ML-r2SCAN with HSE06 band edges gives ScSn2 on GaN(10-10) (remark: this method failed a lab check) a Schottky barrier to the conduction band of 0.6 eV.

ML-r2SCAN with HSE06 band edges gives a Nb6C5 contact on α-Ga2O3 (0001) (remark: this method failed a lab check) a Schottky barrier to the conduction band of 0.4 eV.

ML-r2SCAN with HSE06 band edges predicts that an YAg contact on ZnO (0001) (remark: this method failed a lab check) has a Schottky barrier to the conduction band of -0.3 eV.

ML-r2SCAN with HSE06 band edges predicts that a ScRh3 contact on 3C-SiC (110) (remark: this method failed a lab check) has a Schottky barrier to the conduction band of 0.6 eV.

ML-r2SCAN with HSE06 band edges gives a TiCr2 contact on InP (110) (remark: this method failed a lab check) a Schottky barrier to the conduction band of 0.3 eV.

ML-r2SCAN with HSE06 band edges predicts that a VNi2Ga contact on ZnS (001) (remark: this method failed a lab check) has a Schottky barrier to the conduction band of 1.2 eV.

ML-r2SCAN with HSE06 band edges predicts that a TaPd3 contact on H-terminated diamond (001) (remark: this method failed a lab check) has a Schottky barrier to the conduction band of 4.8 eV.

ML-r2SCAN with HSE06 band edges gives AuCu on InGaP2(110) (remark: this method failed a lab check) a Schottky barrier to the conduction band of 1.0 eV.

ML-r2SCAN with HSE06 band edges predicts that a LaSi contact on SiGe (001) (remark: this method failed a lab check) has a Schottky barrier to the conduction band of 0.4 eV.

ML-r2SCAN with HSE06 band edges predicts that a Ta2Co contact on SiGe (110) (remark: this method failed a lab check) has a Schottky barrier to the conduction band of 0.6 eV.

ML-r2SCAN with HSE06 band edges predicts that a Ni contact on SiGe (001) (remark: this method failed a lab check) has a Schottky barrier to the conduction band of 0.7 eV.

ML-r2SCAN with HSE06 band edges predicts that ScCu2Ga on InP(110) (remark: this method failed a lab check) has a Schottky barrier to the conduction band of 0.1 eV.